Estimates, from a fitted model

For each compound: ML-estimated phononic thermal conductivity [W m⁻¹ K⁻¹]; ML-estimated total thermal conductivity [W/(cm K)]; ML-estimated volume per atom [Å³]; ML-estimated modulus of compression [GPa]
Nb1 S3 Si1 (space group R3̄, no. 148): 6.5, 0.0380, 20.0, 46.6
Pd0.06Cu1.39Mn0.58As0.97: 1.3, 0.063, 14.88, 86
Al1 Fe2 Nb1: 22, 0.199, 12.96, 201
Cu₀.₃Ag₀.₇InTe₂: 1.5, 0.0134, 31.7, 37.2
Co1 O1 Sb2: 6.0, 0.121, 17.85, 103
Ca0.98Fe3.6Co0.4Sb12.08: 1.5, 0.0152, 22.4, 88
Ba3 In1 Sb3 (space group P2₁/c, no. 14): 0.71, 0.0080, 38.4, 30.1
Cr₀.₈₁Ni₀.₉₅Ir₀.₀₅Sb: 3.6, 0.115, 16.78, 120
RuGe₀.₃₆Sb₂Te₀.₆₄ (space group Im3̄, no. 204): 1.7, 0.0221, 23.1, 92
Ta₀.₆₄In₀.₃₆FeBi: 2.4, 0.0390, 20.1, 92
Bi1 Cu1 O1 Si1: 3.7, 0.128, 18.64, 55
Cd2 Ge1 P4: 4.0, 0.0267, 21.8, 63
GeLi2Pd3: 2.6, 0.328, 13.75, 111
Ca1 P4 Te2: 1.8, 0.0223, 24.7, 34.2
As₂Pt₀.₉₉Rh₀.₀₁ (space group Pa3̄, no. 205): 18, 0.146, 17.66, 215
InSb0.15As0.85: 10, 0.078, 28.8, 58
ZrSe0.25Te0.75 (space group P-6m2): 12, 0.0423, 22.7, 104
Sb3 Sc5 Zn1: 3.6, 0.0497, 22.1, 78
EuMn2Bi2 (space group P-3m1): 2.9, 0.0344, 29.6, 35.4
Ag1 Nb2 Nd1: 4.8, 0.133, 21.1, 95
Ce1 Mn3 P3: 5.8, 0.0345, 16.80, 83
As1 Gd1 Pd1 (space group P6₃mc, no. 186): 3.1, 0.0289, 19.93, 97
Eu6 Fe3 S11 Te3 Y3: 1.3, 0.0113, 24.2, 55
Ba5 Ga2 Sb6: 0.78, 0.0091, 36.1, 33.7